formula	symmetry	theory	predicted bandgap [eV]
PtPSe4	C2/m	ML-HSE06	0.00